However they are worded, all statements below give machine-learned estimates of the named method's results, not calculations or measurements. Some random noise has been added.

The ML-estimated HSE06 hybrid DFT E_bind (neutral defects, positive if bound) for a pair made of a Be dopant on a Ge site and Ti in an interstitial position in α-quartz GeO2 (P3121) is about 6.7 eV.
For an added Ag atom on top of the layer as a nearest neighbour of one Sc atom adsorbed on the sheet in single-layer WSe₂, the ML-estimated HSE06 hybrid DFT neutral binding energy (referenced to the two isolated neutral defects, positive if pairing is favoured) is 2.6 eV.
For a vacancy of Cd next to interstitial vanadium in zinc-blende CdTe (F-43m), we find the ML-estimated HSE06 hybrid DFT binding energy Eb for neutral pair from neutral constituents (positive if bound) to be 3.7 eV.
The ML-estimated r2SCAN meta-GGA data give the segregation energy (energy change on moving the dopant from inside the semiconductor to its most stable interface site) for the N-on-Si substitution at the interface between Au₂Ga and Si(100) (remark: an idealized interface) as -1.76 eV.
For a system consisting of TaB(111) coated with CuAu(101), with F impurities at 1.3e15 cm⁻² at the boundary (remark: not checked against measurements), the ML-estimated r2SCAN meta-GGA work of separation after relaxation is 0.2 J m⁻².
The binding energy E<sub>b</sub> (neutral pair from neutral constituents, positive means attraction) obtained with ML-estimated HSE06 hybrid DFT for interstitial Au next to interstitial Zn in HfZrO4 (Pc, an ordered alloy) is 3.3 eV.
For a system consisting of an interstitial Cr atom bound to a monovacancy with four N substituted in its first shell in diamond-cubic Ge (Fd-3m), the ML-estimated HSE06 hybrid DFT incremental binding energy (separate cluster and interstitial minus the combined complex, all neutral) is 1.88 eV.
For an extra Cl atom between lattice sites attached to the dopant-decorated vacancy Be4V in Si-I, the ML-estimated HSE06 hybrid DFT neutral-interstitial binding energy is 5.8 eV.
Evaluating the interstitial detachment energy (cost of moving the added interstitial far from the cluster, all species neutral) for interstitial Ni added to the dopant-decorated vacancy As4V in silicon-I with ML-estimated HSE06 hybrid DFT gives about 1.8 eV.
Next is Zr at an interstitial site sitting between the amorphous Al₂Hf₂O₇ film and the Si(100) surface (remark: an idealized interface; a learned potential made the glass), where ML-estimated r2SCAN meta-GGA puts the interfacial segregation energy at about -1.45 eV.
Result for a film of CuAu(101) on C49-type TiSi₂(010) with Ti impurities at 3.2e14 cm⁻² at the interface (remark: not checked against measurements), ML-estimated r2SCAN meta-GGA level, work of separation: 2.67 J m⁻².
For the Cr-Na pair (Cr_Ge–Na_Ge) in Ge, ML-estimated HSE06 hybrid DFT gives the pair binding energy (neutral defects, positive if bound) as 1.3 eV.
At the ML-estimated r2SCAN meta-GGA level, the relaxed interfacial work of separation for Rh(111) on KTaO₃(110) with F at 2/3 monolayer coverage where the two meet (remark: not checked against measurements) is 1.37 J m⁻².
Using ML-estimated r2SCAN+rVV10, we find that the film-substrate work of separation (including relaxation, with the impurity remaining on the surface where it is more stable) for the Ag(111)/MoB(112) stack with C at 10.4 atoms per nm² between the layers (remark: this method has passed no lab check, and failed one on pairs that react) is about 1.2 J m⁻².
